Surrogate-model predictions for materials that may not exist (not simulated directly)

ML-DFT-r2SCAN run on Sc8C3O (space group R-3m) finished: vibrational free energy (50 K) = 56.7 meV/atom
ML-r2SCAN and r2SCAN+rVV10 run on monoclinic Ba₂ZnBiN (space group #11) finished: highest polar longitudinal frequency = 590 cm-1
ML-r2SCAN+rVV10 run on trigonal Mg₂In₂Te₅ (space group #164) finished: gap slope with pressure = 69 meV/GPa
ML-r2SCAN+rVV10 run on tetragonal NaLiBr₂F₁₂ (space group #139) finished: hole density of states mass = 12.7 m_e
ML-r2SCAN+rVV10 and HSE06 run on cubic Cs₂RuCl₆ (space group #225) finished: highest polar longitudinal frequency = 345 cm-1
ML-DFT-r2SCAN run on hexagonal ZrN (space group #189) finished: vibrational free energy (298 K) = 44 meV/atom
ML-r2SCAN+rVV10 with HSE06 band edges run on orthorhombic MgIn₃SnP₅ (space group #20), Mg self-interstitial (Mgᵢ), under the most favorable growth conditions for the defect (remark: further charges may be stable) finished: formation energy with Fermi level at valence band top (charge +1) = 1.22 eV
ML-DFT-r2SCAN run on rhombohedral Ti₃In₄C₂ (space group #166) finished: cohesive energy = 4.86 eV/atom